At the ML-r²SCAN level, KMgH3 (space group P63/mmc) shows a predicted band gap volume deformation potential of -3.78 eV.
At the ML-r²SCAN level, ZnGa₂Se₄ (space group I4̄) shows a predicted band gap volume deformation potential of -3.14 eV.
At the ML-r2SCAN+U level, Ba2ZrPO6 (space group P21/c) shows a predicted band gap volume deformation potential of 1.26 eV.
At the ML-r2SCAN+rVV10 level, Cs₂Sn₂S₃ (space group C2/c) shows a predicted band gap volume deformation potential of 1.18 eV.
According to ML-r2SCAN+U+rVV10, Al2CoO3(SO4) (space group Pbcm) has a predicted band gap volume deformation potential of 0.96 eV.
At the ML-r²SCAN level, BaLa2TeO7 (space group P21/c) shows a predicted band gap volume deformation potential of -3.07 eV.
At the ML-r2SCAN+rVV10 level, C₄H₈N₂O₃ (space group P2₁) shows a predicted band gap volume deformation potential of 0.85 eV.
According to ML-r²SCAN, Cu2Th3N3H3Cl2 (space group Cmc21) has a predicted band gap volume deformation potential of 1.36 eV.
At the ML-r²SCAN level, Sr₄CuF₁₀ (space group R3̄m) shows a predicted band gap volume deformation potential of 0.87 eV.
According to ML-r²SCAN, Sc₄ZnCdS₈ (space group C2/m) has a predicted band gap volume deformation potential of 1.93 eV.
At the ML-r2SCAN+rVV10 level, C₁₂H₁₁CuAtS₃O (space group P1̄) shows a predicted band gap volume deformation potential of 0.01 eV.
At the ML-r2SCAN+rVV10 level, SrY₂S₄ (space group P2/m) shows a predicted band gap volume deformation potential of 2.51 eV.